We used a machine-learned model to estimate what the named method would give for every value below; these are not calculations or measurements. Some random noise has been added.

Evaluating the defect-pair binding energy for Sr substituting for Al adjacent to Pd substituting for Al in AlN (remark: all defects neutral) with ML-HSE06 gives about 1.10 eV.
Turning to a vacancy left by a missing Te atom adjacent to the Ti_i defect in CdTe (F-43m), the ML-HSE06 association energy (energy released on pairing, with all species neutral) amounts to 1.9 eV.
According to ML-HSE06, the neutral-pair binding energy for bulk hexagonal BN with a single Ag interstitial sitting right next to Fe occupying one B site equals about 2.4 eV.
The pair stabilization energy (energy saved by combining two neutral defects into a neutral complex) that ML-HSE06 assigns to one Bi atom in place of a host Se atom next to substitutional Mo on the Zn site in zinc-blende ZnSe is 2.68 eV.
Checked the ML-HSE06 binding energy (neutral pair relative to its separate neutral parts, positive if bound) for an extra O atom between lattice sites immediately neighbouring the Au-on-Zn substitution in ZnTe (F-43m) and got 1.0 eV.
Property: pair binding strength (energy by which the neutral pair lies below its separate neutral constituents); system: interstitial Li as a nearest neighbour of the Hf_N substitutional defect in orthorhombic Si2N2O; ML-HSE06 value: 3.82 eV.
At the ML-HSE06 level, the pair binding energy (energy of the isolated neutral defects minus that of the neutral pair) for a single Na atom replacing W paired with a single B adatom at nearest-neighbour distance in monolayer WSe2 is 2.29 eV.
For C substituting for O with As substituting for O as its nearest neighbour in polar orthorhombic HfO2, we find the ML-HSE06 defect binding energy (pair and separate parts all uncharged, positive means bound) to be 2.26 eV.
